Rough figures, taken from calculations and perturbed at random

[approximate hybrid DFT (HSE06)] hexagonal lanthanum(III) oxide, Sr substitutional on La adjacent to an Al substitutional on La: binding energy (positive if they attract) (Al_La(0) + Sr_La(-1) → Al_La–Sr_La(-1)) = 0.52 eV
[approximate hybrid DFT (HSE06)] monoclinic HfO2 (P21/c), Sr on Hf's site next to Ti on Hf's site: binding energy (positive if they attract) (Fermi level at mid-gap) = 0.72 eV
[approximate hybrid DFT (HSE06)] zirconium orthosilicate (I4₁/amd, No. 141), vacant Si site adjacent to a P substitutional on Si (remark: P_Si–v_Si can rearrange into a lower defect; the host may rearrange around v_Si(-1); v_Si can rearrange into a lower defect): binding energy (positive if they attract) (P_Si(+1) + v_Si(-1) → P_Si–v_Si(0)) = 0.11 eV
[approximate hybrid DFT (HSE06)] monoclinic zirconium oxide, vacant O site adjacent to a Mg substitutional on Zr: binding energy (positive if they attract) (Mg_Zr(-2) + v_O(0) → Mg_Zr–v_O(-2)) = -0.07 eV
[approximate hybrid DFT (HSE06)] wurtzite GaN (P63mc), Sn on Ga's site next to a vacancy of Ga: binding energy (positive if they attract) (between neutral defects) = 2.6 eV
[approximate hybrid DFT (HSE06)] ordered Hf₀.₅Zr₀.₅O₂ (Pc, No. 7), La substitutional on Zr adjacent to a La substitutional on Hf, ordered alloy: binding energy (positive if they attract) (La_Hf(0) + La_Zr(0) → La_Hf–La_Zr(0)) = 0.61 eV
[approximate hybrid DFT (HSE06)] 2H-tungsten disulphide (P6₃/mmc, No. 194), H in an interstitial position adjacent to an O substitutional on S: binding energy (positive if they attract) (Fermi level at the conduction band's bottom) = 0.82 eV
[approximate hybrid DFT (HSE06)] 4H-silicon carbide, N in an interstitial position adjacent to H in an interstitial position (remark: N_i can rearrange into a lower defect): binding energy (positive if they attract) (Fermi level at the valence band's top) = 0.73 eV
[approximate hybrid DFT (HSE06)] zincblende zinc(II) sulfide, Na substitutional on Zn adjacent to an Ag substitutional on Zn (remark: the host may rearrange around Ag_Zn–Na_Zn(+1)): binding energy (positive if they attract) (Ag_Zn(+1) + Na_Zn(-1) + h⁺ → Ag_Zn–Na_Zn(+1)) = 1.12 eV
[approximate hybrid DFT (HSE06)] cubic gallium(III) arsenide, Zn substitutional on Ga adjacent to a S substitutional on As: binding energy (positive if they attract) (between neutral defects) = 1.56 eV
[approximate hybrid DFT (HSE06)] c-silicon, F in an interstitial position adjacent to a substitutional B impurity: binding energy (positive if they attract) (between neutral defects) = 1.86 eV
[approximate hybrid DFT (HSE06)] rocksalt magnesia, Li substitutional on Mg adjacent to a Ga substitutional on Mg: binding energy (positive if they attract) (Fermi level at mid-gap) = 0.27 eV